amorphous Al50Sr46Si4 oxide by ML-r2SCAN+rVV10 (remark: a learned potential made the glass) → mass density 3.71 g/cm^3
glassy tantalum calcium titanium oxide (Ta0.64Ca0.3Ti0.06O2.02) by ML-r2SCAN+rVV10 (remark: a learned potential made the glass) → mass density 6.53 g/cm^3
glassy As-Sb-Sn (8 at.% Sb and 6 at.% Sn, balance As) by ML-r2SCAN+rVV10 (remark: a learned potential made the glass) → mass density 5.17 g/cm^3
glassy Ni-Se-Ge (36 at.% Se and 23 at.% Ge, balance Ni) by ML-r2SCAN+rVV10 (remark: a learned potential made the glass) → mass density 6.03 g/cm^3
glassy lanthanum magnesium aluminum oxide (La0.67Mg0.17Al0.16O1.415) by ML-r2SCAN+rVV10 (remark: a learned potential made the glass) → mass density 5.54 g/cm^3
melt-quenched amorphous Fe-Co-Ta-Ga (12 at.% Co, 12 at.% Ta and 10 at.% Ga, balance Fe) by ML-r²SCAN (remark: a learned potential made the glass) → mass density 9.47 g/cm^3
amorphous Nb73Ti13Zr14 by ML-r²SCAN (remark: a learned potential made the glass) → mass density 7.55 g/cm^3
glassy titanium niobium oxide (Ti0.59Nb0.41O2.205) by ML-r2SCAN+rVV10 (remark: a learned potential made the glass) → mass density 4.20 g/cm^3
glassy Te-Co-Ge (47 at.% Co and 3 at.% Ge, balance Te) by ML-r2SCAN+rVV10 (remark: a learned potential made the glass) → mass density 6.60 g/cm^3
amorphous Al81Y13B6 oxide by ML-r2SCAN+rVV10 (remark: a learned potential made the glass) → mass density 3.42 g/cm^3
amorphous As33Ge4Te63 by ML-r2SCAN+rVV10 (remark: a learned potential made the glass) → mass density 5.41 g/cm^3
amorphous Te86P11Sr3 oxide by ML-r2SCAN+rVV10 (remark: a learned potential made the glass) → mass density 5.31 g/cm^3